Surrogate-model predictions

Compound, Functional, Remark, W_sep [J/m2]
PdCu3 (100) (Pm-3m)/HoTl (110) (Pm-3m) interface, ML-predicted r2SCAN+rVV10, -, 2.99
aluminum (110) (Fm-3m)/molybdenum diselenide (0001) (P63/mmc) interface, ML-predicted r2SCAN+rVV10, this method failed a lab check: work of separation, 0.53
film of lead (001) on Ta-terminated CuAl2-structured ditantalum boride (001), ML-predicted r2SCAN+rVV10, "this method has passed no lab check, and failed one on pairs that react", 2.44
P42/mnm SnO2(100) on P-3m1 ZrS2(0001), ML-predicted r2SCAN+rVV10, -, 0.28